Neural-network predictions for real and hypothetical materials

MgZnTe2 (P-4m2) was studied in ML-DD-r2SCANH with spin-orbit coupling, where its estimated band gap equals 2.80 eV.
Cs3B4H3S3I6 (P3m1) was studied in ML-HSE06, where its estimated band gap equals 3.94 eV.
Within ML-HSE06, Na5SnAs3 (Cc) is found to have an estimated band gap of 1.00 eV.
Within an ML model of an optimally tuned hybrid with spin-orbit coupling, BeNi2GeSe4 (I-4) is found to have an estimated band gap of 0.91 eV.
Within ML-HSE06, Sc4In2GaN7 (P1) is found to have an estimated band gap of 2.65 eV.
CaCu3O4 (Pm-3n) was studied in ML-HSE06, where its estimated band gap equals 2.40 eV.
Within ML-HSE06, InCoPdS4 (Imma) is found to have an estimated band gap of 0.07 eV.
Within ML-GW (G₀W₀@r2SCAN), C8H4O6U (C2/c) is found to have an estimated band gap of 4.77 eV.
V2Ta3Mg6Ge3N13 (Pm) was studied in ML-HSE06, where its estimated band gap equals 0.27 eV.
Within ML-HSE06, Cd2HgSbI3 (P-1) is found to have an estimated band gap of 1.85 eV.
YHO2 (R3m) was studied in ML-HSE06, where its estimated band gap equals 6.10 eV.
Within ML-HSE06, Tl2InFeHg2O9F3 (C2/c) is found to have an estimated band gap of 1.13 eV.
Ti2InAgO6 (Pmn21) was studied in ML-HSE06+D3, where its estimated band gap equals 3.23 eV.
Within ML-HSE06, InAu7CuIr (Cm) is found to have an estimated band gap of 0.00 eV.
W2Bi2Ba3RbS10 (Amm2) was studied in ML-HSE06, where its estimated band gap equals 0.09 eV.
NiHgBr4 (P-4m2) was studied in ML-HSE06, where its estimated band gap equals 2.69 eV.
AlRh3O6 (R-3) was studied in ML-evGW0, where its estimated band gap equals 2.34 eV.
Within ML-HSE06, HfSnGeO6 (P42nm) is found to have an estimated band gap of 4.19 eV.
TaSm2RbO6 (C2/m) was studied in ML-HSE06 (remark: 4f levels left out), where its estimated band gap equals 5.49 eV.
Within ML-HSE06, LiAlSnS4 (I-4) is found to have an estimated band gap of 3.54 eV.
Within ML-HSE06, Cu2CaSrF8 (Cm) is found to have an estimated band gap of 5.27 eV.
Within ML-HSE06, Na6Mn3TlCoCl15 (C2) is found to have an estimated band gap of 3.86 eV.
Within ML-HSE06, Ac28Th2Cr7CBr36 (R-3m) is found to have an estimated band gap of 0.00 eV.
ZnY6Te3S25 (Pmn21) was studied in ML-HSE06, where its estimated band gap equals 2.14 eV.